Neural-network predictions (not simulated directly).

With ML-r²SCAN+rVV10 with HSE06 band edges, we obtain for a La2Si2O7(011)/CaMg2Sb2(0001) heterostructure a valence offset (film less substrate) of -4.1 eV.

Calculations on amorphous aluminum silicon barium scandium oxide (Al0.45Si0.27Ba0.18Sc0.1O1.545) with ML-r²SCAN with HSE06's shift (remark: a learned potential made the glass; this method failed a lab check) yield an estimated Tauc gap of 6.1 eV.

Calculations on Ca3InAs3 [Cmce] with ML-r²SCAN+rVV10 yield a mean electron effective mass of 0.5 m_e.

With ML-HSE06+SOC, we obtain for the interface of AlAs0.875P0.125 with Ge on a (001) InP substrate (remark: this method failed a lab check) a hole barrier from the first layer into the second of -1.1 eV.

Calculations on amorphous Ti46Hf45Lu9 oxide with ML-r²SCAN+rVV10 (remark: a learned potential made the glass) yield a formation energy of -3.5 eV/atom.

With ML-HSE06+SOC, we obtain for Al0.125Ga0.875P/AlAs on GaSb(110) (remark: this method failed a lab check) a hole barrier from the first layer into the second of 0.2 eV.

With an ML model of the study of adsorption in HSE06 (starting from r²SCAN's structures), we obtain for a (110) slab of Zr2WRe [Fm-3m] an adsorption energy of COOH by HSE06 of -2.7 eV.

Calculations on Sr23PtHf4O32 [P-4m2] with ML-r2SCAN meta-GGA yield a shear modulus of 53 GPa.

Calculations on a-Te-Ge-Se-Sb (32 at.% Ge, 23 at.% Se and 7 at.% Sb, balance Te) with an ML model of a learned potential yield a density of 5.1 g/cm³.

With ML-r²SCAN+rVV10, we obtain for CuHgBr2F [P21/m] a hole mass of 2.9 m_e.

With ML-r²SCAN+rVV10, we obtain for Na2PbS2 [P-3m1] an estimated band gap of 2.2 eV.

Calculations on Al and Ga on each other's sites in AlZnIn2Ga3SiO10 [P2] (charge: 0) with ML-r2SCAN meta-GGA yield an energy to exchange two nearby atoms of -0.2 eV.

Calculations on single-layer Bi2Se3 in contact with Ir(100) with ML-r²SCAN+rVV10 yield a unrelaxed work of separation of 3.3 J/m².

Calculations on the interface of In0.5Ga0.5P with Zn0.9375Mg0.0625Se on a (001) Si0.375Ge0.625 substrate with ML-HSE06+SOC (remark: this method failed a lab check) yield a hole barrier from the first layer into the second of 0.5 eV.

Calculations on a (0001) slab of BaCa2O3 [P-3m1] with ML-r2SCAN meta-GGA yield a surface energy of 0.8 J/m2.

Calculations on AgZr4S8 [R-3m] with ML-r2SCAN meta-GGA yield a plasma frequency of 2.2 eV.

Calculations on Sc in dilute solid solution in platinum (Pt) with ML-r2SCAN meta-GGA yield a heat of solution from its element of -4.4 eV.

Calculations on a (10-1) slab of RuNiGe2 [P21/m] with ML-r2SCAN meta-GGA yield a surface energy of 1.7 J/m2.

With an ML model of a dielectric-dependent hybrid+SOC, we obtain for La0.5Y0.5Al0.25Sc0.75O3/SrZrO3 on KTaO3(001) (remark: this method failed a lab check) an electron barrier from the first layer into the second of -1.0 eV.

Calculations on a-Ta-P-C (40 at.% P and 6 at.% C, balance Ta) with ML-r2SCAN meta-GGA (remark: a learned potential made the glass) yield a formation energy of -0.5 eV/atom.

Calculations on paired Fe-on-Nb and Nb-on-Fe antisites in FeNbTe3 [P21/m] (charge: 0) with ML-r²SCAN+rVV10 yield an energy to exchange two nearby atoms of 1.5 eV.

Calculations on β-Al0.75Ga1.25O3/β-Al1.25In0.5Ga0.25O3 on β-AlGaO3(010) with an ML model of a dielectric-dependent hybrid+SOC (remark: this method failed a lab check) yield an electron barrier from the first layer into the second of -0.5 eV.

With ML-r²SCAN with HSE06 band edges, we obtain for an Al substitutional on Sn in V2Sn2O9 [P21/c] (in the growth that favours it most) (remark: further charges may be stable) a formation energy with Fermi level in mid gap of 1.0 eV.

With ML-r²SCAN with HSE06 band edges, we obtain for F on Se's site in ThOSe [P4/nmm] (remark: further charges may be stable) a transition level above valence band (+1/0) of 1.6 eV.

Calculations on amorphous niobium tantalum germanium oxide (Nb0.51Ta0.32Ge0.17O2.415) with ML-r²SCAN with HSE06's shift (remark: a learned potential made the glass; this method failed a lab check) yield an estimated Tauc gap of 4.3 eV.

Calculations on the (010) surface of CaTiNb2O8 [C2/c] with ML-r²SCAN+rVV10 yield an ionization energy of 7.6 eV.

Calculations on AlP/In0.75Ga0.25Sb on GaAs(110) with ML-HSE06+SOC (remark: this method failed a lab check) yield a hole barrier from the first layer into the second of -2.2 eV.

With ML-r²SCAN+rVV10, we obtain for amorphous C60H15Si9O16 at 2.649 g/cm³ (remark: a learned potential made the glass) a Young's modulus of 265 GPa.

Calculations on GaAs0.4375Sb0.5625/In0.1875Ga0.8125As0.25Sb0.75 on AlSb(110) with ML-HSE06+SOC (remark: this method failed a lab check) yield an electron barrier from the first layer into the second of 0.2 eV.

With ML-r2SCAN meta-GGA, we obtain for a (111) slab of ScAl3Te6 [I422] a surface energy of 0.3 J/m2.

Calculations on Co3Mo on amorphous HfO2 with ML-r2SCAN meta-GGA (remark: a learned potential made the glass) yield a unrelaxed work of separation of 2.3 J/m².

Calculations on a Pt2Si(101)/ZnTe(110) Schottky contact, coincidence cell 2 with ML-r²SCAN+rVV10 with HSE06 band edges (remark: this method failed a lab check) yield an electron barrier of 1.3 eV.